formula	space group	method	predicted bandgap [eV]
CuBe2AlS4	I-4	ML-HSE	3.40
FH4H2PO2	Cmme	ML-HSE	7.39
Sr3La2YTl3F18	P3	ML-PBE0	6.73
Mn2Be6Si	P-3m1	ML-HSE	0.00
Rb5Gd2Sc3O10	P2_12_12	ML-HSE	4.68
PbCu2O3	C2/c	ML-HSE	2.51
Ag6GeO4(TeO4)	P2/c	ML-GW (G0W0 from HSE06)	1.26
Ag3InCl2F6	C2/m	ML-HSE	0.00